Rough figures, taken from calculations and perturbed at random

Formula  Space group  System  Theory  Remark  Result
CuAu-type InGaAs2  -  H_i defect directly beside Si on the Ga sublattice, an ordered alloy  approximate HSE06  -  pair binding energy for a Fermi level at mid-gap 0.01 eV
wurtzite AlN  P63mc  O on N's site next to Sc on Al's site  approximate HSE06  -  distance of the 0/-1 level below the conduction band 1.03 eV
4H-SiC  P63mc  P on C's site next to P on Si's site  approximate HSE06  -  transition level above valence band (+2/0) 1.87 eV
InGaZnO4  P2/m  nearest-neighbour configuration of Sn occupying one Ga site and Hf on the In sublattice, an ordered alloy  approximate HSE06  Hf_In–Sn_Ga(+2) can rearrange into a lower defect  binding energy evaluated at the valence band's top 0.03 eV
β-Si3N4  P63/m  interstitial H atom as a nearest neighbour of a vacancy left by a missing N atom  approximate HSE06  -  complex binding energy for total charge -3 0.92 eV
monoclinic HfO2  P21/c  substitutional Ca on the Hf site next to S occupying one O site  approximate HSE06  the host may rearrange around Ca_Hf–S_O(+6); Ca_Hf–S_O(+6) may not be converged; the host may rearrange around Ca_Hf(0); the host may rearrange around S_O(+6); S_O(+6) may not be converged  binding energy associated with Ca_Hf(0) + S_O(+6) → Ca_Hf–S_O(+6) 2.04 eV
C  Fd-3m  P substituting for C and the Be_C substitutional defect on neighbouring sites  approximate HSE06  -  energy lowering upon pairing, Be_C(-2) + P_C(+1) → Be_C–P_C(-1) 2.09 eV
SiO2  P3221  F migration by the vacancy mechanism, α-quartz, on O's site, paired with a vacancy of O, charge +1  approximate r2SCAN  r2SCAN's barrier changed by +0.31 eV from the smaller supercell to the larger, so it may not be converged in the cell's size; The r2SCAN search in 72 sites also met a path whose top is at only about 4.1 eV; At the highest saddle the closed shell isn't the lowest electronic state  diffusion barrier (in all three dimensions) 4.59 eV
beta-Ga2O3  C2/m  one Hf atom in place of a host Ga atom and N at a site normally held by O side by side  approximate HSE06  -  ε(+2/+1) above the valence band maximum 1.72 eV
2H-WSe2  -  N_Se substitutional defect in the first coordination shell of a vacancy on the W sublattice  approximate HSE06  N_Se–v_W(0) is lower with its parts further apart  transition level for 0/-1 relative to the VBM 0.14 eV
GaSb  F-43m  0 state of the Si interstitial, zinc-blende  approximate r2SCAN  -  migration enthalpy (in all three dimensions) 0.27 eV
Hf0.5Zr0.5O2 in hafnia's polar orthorhombic form, with Hf and Zr in alternate (001) planes  -  Si occupying one Hf site and one W atom in place of a host Hf atom side by side  approximate HSE06  -  position of the +1/0 level above the VBM 3.53 eV
wurtzite BeO  -  -1 state of Ga_Be with a neighbouring V_Be  approximate r2SCAN  -  migration barrier (within the (0 0 1) plane) 1.75 eV
BN  F-43m  complex of sulfur at a nitrogen site and a V_N vacancy  approximate HSE06  S_N–v_N(0) can rearrange into a lower defect; S_N–v_N can rearrange into a lower defect  ε(+1/0) referenced to the valence band edge 3.25 eV
α-Al2O3  -  nearest-neighbor pair of La substituting for Al and La in place of one Al atom  approximate HSE06  -  ε(+1/0) referenced to the valence band edge 0.95 eV
tetragonal SrTiO3  -  vacancy of Sr next to a vacancy of Sr  approximate HSE06  sensitive to the host's soft mode; the perfect host can distort, which the reference lacks; v_Sr–v_Sr(-4) may not be converged  binding energy (attraction positive) for v_Sr(-2) + v_Sr(-2) → v_Sr–v_Sr(-4) -0.23 eV